Machine-learning estimates, not calculations

* alpha-quartz GeO2 (space group P3121), Lu on Ge's site next to a vacancy of O: ML-HSE06 binding energy (positive if they attract) (Lu_Ge(-1) + v_O(0) → Lu_Ge–v_O(-1)) 0.22 eV
* monoclinic HfO2 (space group P21/c), Ca on Hf's site next to Se on O's site: ML-predicted HSE06 binding energy (positive if they attract) (Ca_Hf(0) + Se_O(+4) → Ca_Hf–Se_O(+4)) 2.92 eV